Approximate values: calculated results with some random noise added.

The approximate HSE06 number for the metastable (+1/0) charge transition level above the VBM of Mg on Cu's site next to Na on Cu's site in Cu2O (Pn-3m) (remark: the host may rearrange around Mg_Cu–Na_Cu(0)) is 1.41 eV.
This section concerns vacancy-assisted diffusion of substitutional Ni on Mg sites in magnesium oxide (MgO) (Fm-3m, rock-salt, -2 charge state, unpaired electrons: 2), whose energy at the top of the highest solute-atom jump in approximate HSE06 is 1.94 eV.
The approximate HSE06 metastable (+3/+2) charge transition level above the VBM for the N<sub>O</sub>–Nb<sub>Sn</sub> center in rutile tin dioxide (P4<sub>2</sub>/mnm) is 0.77 eV.
The value we adopt for the approximate r²SCAN E<sub>bind</sub> ((As<sub>Ge</sub>-Vac<sub>Ge</sub>)<sup>-2</sup> from As<sub>Ge</sub><sup>+1</sup> + Vac<sub>Ge</sub><sup>-3</sup>, positive = bound) of the As<sub>Ge</sub>–Vac<sub>Ge</sub> center in tetragonal germania (remark: As_Ge–v_Ge can rearrange into a lower defect; v_Ge can rearrange into a lower defect) is 1.3 eV.
Q: What is the approximate r2SCAN+rVV10 with HSE06 band edges CBO (GaSb − InP) for GaSb(110)/InP(110)? A: about -0.41 eV.
As for the Al<sub>Hf</sub>–Y<sub>Hf</sub> center in ferroelectric orthorhombic hafnia (remark: the host may rearrange around Al_Hf–Y_Hf(+2); the host may rearrange around Al_Hf–Y_Hf(+1)), the (+2/+1) charge transition level above the VBM with approximate PBE0 comes out at 1.04 eV.
Entry for a pair made of a P dopant on a Si site and a vanadium dopant on a Si site in 4H-silicon carbide (P6<sub>3</sub>mc): approximate HSE06 E<sub>bind</sub> (neutral defects, positive = bound) = about 1.4 eV.
Applied to Al<sub>i</sub> diffusion in molybdenum disulphide (MoS<sub>2</sub>) (P6<sub>3</sub>/mmc, bulk 2H, +1 charge state), approximate HSE06 gives the migration energy barrier E<sub>m</sub> parallel to the (0 0 1) plane as 1.21 eV.
With the approximate HSE06 functional, the (+2/+1) charge transition level above the VBM for Sn on In's site next to interstitial O in InGaZnO4 (P2/m, an ordered alloy) works out to 0.35 eV.
The approximate r²SCAN prediction for the shift in band alignment of In<sub>0.5</sub>Al<sub>0.5</sub>As with respect to InP of Fe substituting for Al or In at the In<sub>0.5</sub>Al<sub>0.5</sub>As/InP(001) interface (1.43×10¹⁴ cm⁻²) is about -0.02 eV.
We consider the Cu(100)/ML Bi<sub>2</sub>Se<sub>3</sub> contact (remark: the sheet didn't stay whole), for which the approximate r2SCAN+rVV10 rigid work of separation is about 2.06 J/m^2.
For the dopant energy at the interface relative to that in bulk In<sub>0.5</sub>Al<sub>0.5</sub>As of O in place of As or P at the interface of In0.5Al0.5As on InP(001) (1.43×10¹⁴ per cm²), approximate HSE06 yields 0.5 eV.
For a-Al<sub>2</sub>O<sub>3</sub> covered by largely disordered PtY, with 2 interfacial O atoms per nm² (remark: a learned potential made the glass), the unrelaxed work of adhesion at the approximate r²SCAN level of theory is 4.09 J/m^2.
In this work, the E<sub>bind</sub> (Fermi energy at the conduction band edge, positive = bound) for the Zn<sub>Ga</sub>–H<sub>i</sub> center in ZB gallium arsenide at the approximate HSE06 level is 0.1 eV.
The approximate HSE06 result for the E<sub>bind</sub> (neutral defects, positive = bound) of the La<sub>Hf</sub>–Ti<sub>Hf</sub> center in ordered Hf<sub>0.5</sub>Zr<sub>0.5</sub>O<sub>2</sub> (Pc, alloy in an ordered configuration) is 0.24 eV.
For the junction between β-Al<sub>0.25</sub>Ga<sub>1.75</sub>O<sub>3</sub> and β-AlGaO<sub>3</sub>, (010) orientation, at the in-plane lattice constant of β-Ga<sub>2</sub>O<sub>3</sub> (remark: this method failed a lab check: barrier for holes), approximate dielectric-dependent hybrid + spin-orbit coupling gives the VBO (β-Al<sub>0.25</sub>Ga<sub>1.75</sub>O<sub>3</sub> − β-AlGaO<sub>3</sub>) as about 0.10 eV.
The approximate HSE06 data give the E<sub>bind</sub> (Fermi energy at the conduction band edge, positive = bound) for the As<sub>Si</sub>–B<sub>Ge</sub> center in zinc-blende Si<sub>0.5</sub>Ge<sub>0.5</sub> (alloy in an ordered configuration) as about -0.2 eV.
Entry for the point defect Vac<sub>Zr</sub> in ordered Hf<sub>0.5</sub>Zr<sub>0.5</sub>O<sub>2</sub> (Pc, alloy in an ordered configuration) (remark: v_Zr(0) can rearrange into a lower defect; the host may rearrange around v_Zr(0); the host may rearrange around v_Zr(-1); v_Zr can rearrange into a lower defect): approximate r²SCAN (0/−1) charge transition level above the VBM = 0.5 eV.
